ML estimates for possibly hypothetical materials (not simulated directly):

ML-r2SCAN with HSE06 band edges predicts that a Bi/c-BN(001) stack (remark: this method failed a lab check) has an electron injection barrier of 3.1 eV.

ML-r2SCAN predicts that the (001) surface of Nb-Ni-Zn compound NbNiZn (Amm2) has a surface energy γ of 2.2 J/m2.

ML-HSE06 + spin-orbit coupling gives the ZnSe/Zn₀.₈₁₂₅Cd₀.₀₆₂₅Mg₀.₁₂₅Se interface, (110) orientation, at the in-plane lattice constant of Ge (remark: this method failed a lab check) a band offset CBM(Zn₀.₈₁₂₅Cd₀.₀₆₂₅Mg₀.₁₂₅Se) − CBM(ZnSe) of 0.0 eV.

ML-r2SCAN gives the (111̄) surface of double perovskite Ca₂AlTaO₆ an ionization potential (IP) of 5.5 eV.